Surrogate-model predictions

{"compound": "monoclinic HfO2", "system": "Al on the Hf sublattice and an empty Hf lattice site on neighbouring sites", "method": "ML-HSE06", "binding energy (positive if they attract) (Al_Hf(0) + v_Hf(0) → Al_Hf–v_Hf(0)) [eV]": 1.17}
{"compound": "alpha-Al2O3", "space_group": "R-3c", "system": "C replacing an Al atom paired with a Co interstitial", "method": "estimated HSE06", "remark": "shallow levels aren't counted", "distance of the +3/+2 level below the conduction band [eV]": 5.62}
{"compound": "InGaZnO4", "space_group": "P2/m", "system": "complex of substitutional B on the In sublattice and P at a Zn site, an ordered alloy", "method": "estimated HSE06", "energy gain upon B_In(0) + P_Zn(+3) → B_In–P_Zn(+3) [eV]": 0.59}
{"compound": "zinc-blende BAs", "system": "substitutional Cd on the B site paired with the Br_As substitutional defect at nearest-neighbour distance", "method": "estimated HSE06", "Fermi-level-dependent binding energy at the valence band's top [eV]": 1.13}
{"compound": "Y2O3", "space_group": "Ia-3", "system": "Cl hopping via vacancies, bixbyite, on O's site, paired with a vacancy of O, charge +1", "method": "ML-estimated HSE06", "migration energy [eV]": 2.95}
{"compound": "c-In2O3", "system": "complex of Ca at a site normally held by In and the F_i defect at nearest-neighbour separation", "method": "surrogate HSE06", "remark": "shallow levels aren't counted", "E_C − ε(-1/-2) [eV]": 1.04}
{"compound": "bulk 2H-MoS2", "system": "Cl on S's site next to F on S's site", "method": "ML-HSE06", "binding energy (positive if they attract) (Cl_S(+1) + F_S(+1) → Cl_S–F_S(+2)) [eV]": -0.12}
{"compound": "diamond cubic Si", "space_group": "Fd-3m", "system": "platinum atom occupying a silicon site next to an iron atom at an interstitial site", "method": "ML-HSE06", "complex binding energy for total charge +1 [eV]": 0.71}
{"compound": "HfZrO4", "space_group": "Pc", "system": "complex of Y substituting for Zr and a single Hf interstitial at nearest-neighbour separation, an ordered alloy", "method": "estimated HSE06", "remark": "shallow levels aren't counted", "+2/+1 charge-state transition energy above the VBM [eV]": 3.97}
{"compound": "zinc-blende ZnSe", "system": "complex of Lu at a Zn site and interstitial Cl", "method": "surrogate HSE06", "remark": "shallow levels aren't counted", "(+2/+1) level measured from the valence band maximum [eV]": 0.26}
{"compound": "rutile GeO2", "system": "single F atom replacing O adjacent to a single Li interstitial", "method": "surrogate HSE06", "binding energy of the complex formed via F_O(+1) + Li_i(+1) → F_O–Li_i(+2) [eV]": -0.32}
{"compound": "4H-SiC", "system": "nearest-neighbor pair of a K_i interstitial and a P atom occupying a C site", "method": "ML-estimated HSE06", "complex binding energy for total charge +2 [eV]": -0.35}
{"compound": "β-Ga2O3", "system": "first-neighbour pair formed by Ti on the Ga sublattice and a single As atom replacing Ga", "method": "ML-HSE06", "charge-conserving binding energy for As_Ga(0) + Ti_Ga(0) → As_Ga–Ti_Ga(0) [eV]": 0.05}
{"compound": "bulk 2H-WS2", "system": "La_W-Mo_W pair", "method": "surrogate HSE06", "binding energy for E_F pinned at the valence band's top [eV]": 0.06}
{"compound": "rhombohedral LaAlO3", "system": "one In atom in place of a host La atom and one In atom in place of a host Al atom side by side", "method": "estimated HSE06", "binding energy (positive if they attract) (between neutral defects) [eV]": 0.18}
{"compound": "baddeleyite (ZrO2)", "system": "W on Zr's site next to Y on Zr's site", "method": "ML-estimated HSE06", "remark": "shallow levels aren't counted", "transition level above valence band (0/-1) [eV]": 3.74}
{"compound": "HfSiO4", "space_group": "I41/amd", "system": "nearest-neighbour pair of Zn substituting for Si and interstitial Cu", "method": "surrogate HSE06", "binding energy (positive if they attract) (Zn_Si(-2) + Cu_i(-1) → Zn_Si–Cu_i(-3)) [eV]": -0.14}
{"compound": "zinc-blende GaSb", "space_group": "F-43m", "system": "substitutional scandium on the gallium sublattice beside oxygen on the antimony site", "method": "ML-HSE06", "association energy for O_Sb(-1) + Sc_Ga(0) → O_Sb–Sc_Ga(-1) [eV]": 0.89}
{"compound": "α-quartz SiO2", "system": "complex of Nb on the Si sublattice and a single Li interstitial at nearest-neighbour separation", "method": "estimated HSE06", "binding energy of the complex formed via Nb_Si(-1) + Li_i(-1) → Nb_Si–Li_i(-2) [eV]": 0.49}
{"compound": "zircon, ZrSiO4", "system": "Mg on the Zr site beside C on the O site", "method": "ML-predicted HSE06", "remark": "shallow levels aren't counted", "location of ε(0/-2) above the valence band edge [eV]": 3.81}
{"compound": "beta-Si3N4", "space_group": "P63/m", "system": "substitutional La on the Si site in the first coordination shell of substitutional La on the Si site", "method": "surrogate HSE06", "remark": "shallow levels aren't counted", "+2/+1 charge-state transition energy above the VBM [eV]": 0.27}
{"compound": "litharge-type SnO", "system": "C at a site normally held by O and the Ag-on-Sn substitution side by side", "method": "surrogate HSE06", "remark": "shallow levels aren't counted", "thermodynamic charge transition level (+2/-1) from the valence band [eV]": 0.58}
{"compound": "wurtzite GaN", "system": "K at a site normally held by Ga next to the Ga_i defect", "method": "ML-estimated HSE06", "binding energy of the +1 complex [eV]": 4.3}
{"compound": "InP", "space_group": "F-43m", "system": "Mo migration by the interstitial mechanism, zinc-blende, charge +2", "method": "ML-predicted HSE06", "kinetic barrier to long-range diffusion [eV]": 1.3}
{"compound": "Y3Al5O12", "space_group": "Ia-3d", "system": "migration of interstitial cobalt, garnet, charge +1", "method": "ML-estimated HSE06", "migration energy [eV]": 0.73}
{"compound": "CaF2", "system": "O interstitial carrying total charge +2, fluorite-type", "method": "ML-predicted r2SCAN", "migration energy [eV]": 1.04}
{"compound": "diamond", "system": "Te at a site normally held by C paired with Pd substituting for C at nearest-neighbour distance", "method": "ML-predicted HSE06", "remark": "shallow levels aren't counted", "+2/+1 ionization level above the VBM [eV]": 0.46}
{"compound": "wurtzite AlN", "space_group": "P63mc", "system": "Ca on Al's site next to interstitial N", "method": "ML-HSE06", "remark": "shallow levels aren't counted", "thermodynamic +2/+1 level above the valence band [eV]": 1.05}
{"compound": "cassiterite (SnO2)", "system": "Cu at an interstitial site adjacent to the In-on-Sn substitution", "method": "ML-HSE06", "remark": "shallow levels aren't counted", "E(+1/0) − E_VBM [eV]": 2.07}
{"compound": "bulk 2H-WSe2", "system": "nearest-neighbor pair of interstitial Li and a Ti atom occupying a W site", "method": "surrogate HSE06", "remark": "shallow levels aren't counted", "transition level above valence band (0/-1) [eV]": 0.26}
{"compound": "Sc2O3", "space_group": "Ia-3", "system": "-3 state of substitutional Y on the Sc sublattice diffusing with a Sc vacancy, bixbyite", "method": "ML-r2SCAN", "migration barrier [eV]": 2.77}
{"compound": "zinc-blende GaAs", "system": "1NN complex of Be at an interstitial site with Cu on the Ga sublattice", "method": "ML-HSE06", "binding energy associated with Cu_Ga(-2) + Be_i(+2) → Cu_Ga–Be_i(0) [eV]": 1.89}